Machine-learning estimates, not calculations

formula  functional  remark  work of separation [J/m²]
Ta3AlC2 (0001) grown on ZrB12 (100)  ML-r2SCAN+rVV10  -  4.9
Fd-3m C(110) on P-62m NaO(10-10)  ML-r2SCAN+rVV10  -  1.4
CrB4 (101) grown on SrCN2 (01-12)  ML-r2SCAN+rVV10  this method failed a lab check: work of separation  1.1
LaPt2 (110) grown on CaTiO3 (100)  ML-r2SCAN+rVV10  this method failed a lab check: work of separation  1.8
R-3c LaCuO3(01-12) on Cmc21 Bi2GeO5(110)  ML-r2SCAN+rVV10  this method failed a lab check: work of separation  1.1
Cu (001)/Ti-terminated Ti3AlC2 (0001) (312 MAX type)  ML-r2SCAN+rVV10  this method has passed no lab check, and failed one on pairs that react  4.3
GaAs (110) grown on CaTiO3 (010)  ML-r2SCAN+rVV10  -  0.5
YNi2 (100) grown on Ti3Al (0001)  ML-r2SCAN+rVV10  -  3.8